# A fitted model's guesses for known or invented materials (not first-principles results)

MoSi2-type TaNi2(001) on orthorhombic ScAlO3(110) was studied in ML-r²SCAN+rVV10 (remark: this method failed a lab check), where its separation work equals 1.94 J/m². Within ML-r²SCAN+rVV10, trigonal GeO2(10-10) on monoclinic TaSb2(001) (remark: this method failed a lab check) is found to have a separation work of 3.06 J/m². Within ML-r²SCAN+rVV10, P63/mmc Lu(10-10) on I-42d CaGeN2(100) (remark: this method failed a lab check) is found to have a separation work of 4.00 J/m². Within ML-r²SCAN+rVV10, cubic TiIr3(111) on cubic CaTe(100) (remark: this method failed a lab check) is found to have a separation work of 1.60 J/m². Within ML-r²SCAN+rVV10, F-43m ZnS(111)A on Fdd2 Ag2O3(110) (remark: this method failed a lab check) is found to have a separation work of 2.51 J/m². Within ML-r²SCAN+rVV10, chalcopyrite CuBS2(101) on tetragonal SrMoO4(001) (remark: this method failed a lab check) is found to have a separation work of 0.70 J/m². Within ML-r²SCAN+rVV10, cubic TaC(100) on trigonal BaMg2P2(0001) (remark: this method failed a lab check) is found to have a separation work of 1.05 J/m². tetragonal ZnF2(100) on mullite-type Bi2Al4O9(100) was studied in ML-r²SCAN+rVV10 (remark: this method failed a lab check), where its separation work equals 0.32 J/m². Cmcm BaPdS2(010) on P4/nmm NdSF(001) was studied in ML-r²SCAN+rVV10 (remark: this method failed a lab check), where its separation work equals 0.49 J/m². trigonal Cs2PtC2(11-20) on tetragonal LaCuOSe(102) was studied in ML-r²SCAN+rVV10 (remark: this method failed a lab check), where its separation work equals 0.66 J/m². Within ML-r²SCAN+rVV10, cubic InSb(110) on orthorhombic W2C(101) (remark: this method failed a lab check) is found to have a separation work of 2.30 J/m². tetragonal TiSb2(110) on cubic InP(100) was studied in ML-r²SCAN+rVV10 (remark: this method failed a lab check), where its separation work equals 1.70 J/m².